Machine-learning estimates, not calculations

| compound | method | remark | work of separation W_sep [J m-2] |
|---|---|---|---|
| tetragonal iron platinum (100) on top of monoclinic NdCuS₂(001) | ML-r2SCAN+rVV10 | this method failed a lab check: work of separation | 2 |
| tetragonal CoPt(001) on top of trigonal Ag₂BaS₂(10-11) | ML-r2SCAN+rVV10 | this method failed a lab check: work of separation | 1.8 |
| Fm-3m Co2FeSi(110) on I-42d CuAlS2(101) | ML-r2SCAN+rVV10 | this method failed a lab check: work of separation | 1.7 |
| hexagonal lanthanum(0001) on top of cubic TmMg(110) | ML-r2SCAN+rVV10 | - | 1.9 |